# ML estimates for possibly hypothetical materials

We ran ML-r²SCAN+rVV10 with HSE06 band edges on AuI(001) deposited on Gd₂O₃(110) (remark: 4f levels left out) and found that its valence band offset (AuI relative to Gd₂O₃) is 1.03 eV.

When MgCl₂(0001) deposited on TaON(100), coincidence cell 2 is calculated with ML-r²SCAN+rVV10 with HSE06 band edges, the valence band offset (MgCl₂ relative to TaON) is -1.28 eV.

When R-3m Sr3P2O8(01-15) on P4/nmm SrTiN2(001) is calculated with ML-r²SCAN+rVV10 with HSE06 band edges, the valence band offset (Sr₃P₂O₈ relative to SrTiN₂) is -3.87 eV.

We ran ML-r²SCAN+rVV10 with HSE06 band edges on InGaO₃(112̄0) deposited on KMgH₃(110) and found that its valence band offset (InGaO₃ relative to KMgH₃) is -1.39 eV.

We ran ML-r²SCAN+rVV10 with HSE06 band edges on P-4m2 AlInAs2(100) [zincblende (110)] on Fd-3m Si(100), fit 4 and found that its valence band offset (AlInAs₂ relative to Si) is -0.25 eV.

We ran ML-r²SCAN+rVV10 with HSE06 band edges on Fd-3m Bi2Sn2O7(110) on Fm-3m Cs2PtCl6(110) and found that its valence band offset (Bi₂Sn₂O₇ relative to Cs₂PtCl₆) is 0.95 eV.

When SrTiO₃(100) deposited on cubic CdS(111)A, coincidence cell 2 is calculated with ML-r²SCAN+rVV10 with HSE06 band edges, the valence band offset (SrTiO₃ relative to CdS) is -1.23 eV.

We ran ML-r²SCAN+rVV10 with HSE06 band edges on RbTmS₂(0001) deposited on BaHCl(001) (remark: 4f levels left out) and found that its valence band offset (RbTmS₂ relative to BaHCl) is 4.00 eV.